Estimates for ideal, clean interfaces

| Compound | Functional | Separation work [J/m²] |
|---|---|---|
| FeAl6(111) on Cu(110) | surrogate r2SCAN+rVV10 | 3.2 |